Calculated results with some random noise added

1. polar orthorhombic HfO2, nearest-neighbor pair of N at an O site and Mg on the Hf site: approximate HSE06 (remark: the host may rearrange around Mg_Hf–N_O(+5); Mg_Hf–N_O(+5) may not be converged) transition level for +5/+3 relative to the VBM 1 eV
2. 4H-SiC, complex of Be in place of one Si atom and a F atom at an interstitial site: approximate HSE06 (remark: Be_Si–F_i can rearrange into a lower defect) thermodynamic 0/-1 level above the valence band 1.59 eV
3. zircon-type HfSiO4, complex of nitrogen in place of one oxygen atom and titanium substituting for hafnium: approximate HSE06 thermodynamic 0/-1 level above the valence band 2.07 eV
4. HfZrO4 (Pc), Al_Hf-Ta_Hf pair, an ordered alloy: approximate HSE06 -1/-2 level relative to the VBM 5.13 eV
5. bixbyite Y2O3, Zr_Y substitution beside silicon replacing an yttrium atom: approximate HSE06 +3/+2 charge-state transition energy above the VBM 0.59 eV
6. rock-salt MgO, Sc-on-Mg substitution in the first coordination shell of substitutional B on the Mg site: approximate HSE06 ε(+2/+1) above the valence band maximum 5.29 eV
7. tetragonal SrTiO3, single O vacancy adjacent to Mg on the Ti sublattice: approximate HSE06 (remark: sensitive to the host's soft mode; the perfect host can distort, which the reference lacks; the host may rearrange around Mg_Ti–v_O(+2)) location of ε(+2/0) above the valence band edge 0.93 eV
8. ZB InP, Sn in place of one In atom beside P at an In site: approximate HSE06 +2/+1 level, VBM-referenced 0.83 eV
9. InGaZnO4 (P2/m), Sn on In's site next to a vacancy of Ga, an ordered alloy: approximate HSE06 (remark: Sn_In–v_Ga(+2) can rearrange into a lower defect; the host may rearrange around Sn_In–v_Ga(+2); the host may rearrange around Sn_In–v_Ga(+1)) transition level above valence band (+2/+1) 0.63 eV
10. wurtzite ZnO, Na at a site normally held by Zn immediately neighbouring a vacancy on the Zn sublattice: approximate HSE06 -2/-3 level, VBM-referenced 1.81 eV
11. monoclinic ZrO2, nearest-neighbor pair of Cl on the O site and C substituting for O: approximate HSE06 (remark: a level of C_O–Cl_O may be missing) energy of the -1/-2 transition above the valence band top 4.86 eV
12. rhombohedral LaAlO3, N substituting for O adjacent to a single Ca atom replacing La: approximate HSE06 position of the -1/-2 level above the VBM 2.58 eV
13. beta-Ga2O3 (C2/m), 1NN complex of a vacancy on the Ga sublattice with substitutional Ca on the Ga site: approximate HSE06 (remark: Ca_Ga–v_Ga(0) can rearrange into a lower defect; Ca_Ga–v_Ga can rearrange into a lower defect) transition level above valence band (0/-1) 1.54 eV
14. B3 AlAs, O_As substitutional defect immediately neighbouring O on the As sublattice: approximate HSE06 (remark: the host may rearrange around O_As–O_As(0)) +2/0 level, VBM-referenced 0.38 eV
15. SiGe, ordered as zinc blende (the real alloy is random), 1NN complex of one P atom in place of a host Ge atom with C on the Si sublattice: approximate HSE06 (remark: C_Si–P_Ge(0) can rearrange into a lower defect; C_Si–P_Ge(-1) can rearrange into a lower defect) 0/-1 charge-state transition energy above the VBM 0.94 eV
16. α-Al2O3, 1NN complex of Cl on the O sublattice with Mg on the Al sublattice: approximate HSE06 transition level above valence band (+2/0) 0.27 eV